# Surrogate-model predictions (not first-principles results)

ML-r²SCAN predicts that Rb₃AgO₃ (P1̄, #2) has a low-frequency dielectric constant of 8.
ML-r²SCAN gives HfNi10B3 (Fm-3m) a formation enthalpy of -0.4 eV per atom.